1. Pna2_1 magnesium germanium nitride (120)/C2/m indium disilicate (010) heterojunction: ML-r2SCAN+rVV10 with HSE06 band edges ΔEv (MgGeN2 relative to In2Si2O7) 1.85 eV
2. C2/m SrBi2O4(100)/Pm-3m strontium titanate (100) heterojunction, lattice match 2: ML-r2SCAN+rVV10 with HSE06 band edges ΔEv (SrBi2O4 relative to SrTiO3) 0.52 eV
3. R-3m KErS2(0001)/R-3c aluminum fluoride (10-14) heterojunction: ML-r2SCAN+rVV10 with HSE06 band edges (remark: 4f levels left out) ΔEv (KErS2 relative to AlF3) 7.04 eV
4. Fm-3m NaF(100) on I-42d CuGaS2(110): ML-r2SCAN+rVV10 with HSE06 band edges ΔEv (NaF relative to CuGaS2) -4.22 eV
5. Ia-3 holmium oxide (100)/Pm-3m barium stannate (100) heterojunction: ML-r2SCAN+rVV10 with HSE06 band edges (remark: 4f levels left out) ΔEv (Ho2O3 relative to BaSnO3) 0.29 eV
6. P-1 CaGe2O5(100)/P6_3/m Ba4Ta2O9(0001) heterojunction: ML-r2SCAN+rVV10 with HSE06 band edges ΔEv (CaGe2O5 relative to Ba4Ta2O9) -2.28 eV
7. P-3m1 tin disulfide (0001)/C2/c LSO(20-1) heterojunction: ML-r2SCAN+rVV10 with HSE06 band edges ΔEv (SnS2 relative to Lu2SiO5) 0.37 eV
8. P2_12_12_1 BeO2H2(101)/I4/mmm Ba2ZnN2(101) heterojunction: ML-r2SCAN+rVV10 with HSE06 band edges ΔEv (BeO2H2 relative to Ba2ZnN2) -5.08 eV
9. Pa-3 PtP2(100) on P-3m1 Ag2BaS2(10-11): ML-r2SCAN+rVV10 with HSE06 band edges ΔEv (PtP2 relative to Ag2BaS2) 0.53 eV
10. C2/c LSO(20-1)/F-43m boron phosphide (110) heterojunction: ML-r2SCAN+rVV10 with HSE06 band edges ΔEv (Lu2SiO5 relative to BP) -3.17 eV
11. Fm-3m BaTe(100) on P41212 TeO2(110), fit 3: ML-r2SCAN+rVV10 with HSE06 band edges ΔEv (BaTe relative to TeO2) 1.91 eV
12. R-3m LaCuO2(01-12) on P-3m1 CaZn2As2(0001): ML-r2SCAN+rVV10 with HSE06 band edges ΔEv (LaCuO2 relative to CaZn2As2) -2.21 eV
13. Cmce BaSiN2(010)/I4_1/amd scandium vanadate (100) heterojunction: ML-r2SCAN+rVV10 with HSE06 band edges ΔEv (BaSiN2 relative to ScVO4) 3.37 eV
14. P42/nmc ZrO2(100) on Fm-3m CsF(100): ML-r2SCAN+rVV10 with HSE06 band edges ΔEv (ZrO2 relative to CsF) 2.12 eV
15. 4H silicon carbide (10-10)/P2/c scandium tantalate (010) heterojunction: ML-r2SCAN+rVV10 with HSE06 band edges ΔEv (SiC relative to ScTaO4) 3.05 eV
16. P-3m1 Hf2N2S(01-11) on Fm-3m HfO2(111): ML-r2SCAN+rVV10 with HSE06 band edges ΔEv (Hf2N2S relative to HfO2) 2.34 eV